- amorphous Fe75P14Al11 oxide: ML-r2SCAN with HSE06's shift (remark: a learned potential made the glass; this method failed a lab check) estimated Tauc band gap 4.07 eV
- Sr0.39Si0.36Al0.25Ox glass: ML-r2SCAN with HSE06's shift (remark: a learned potential made the glass; this method failed a lab check) estimated Tauc band gap 5.86 eV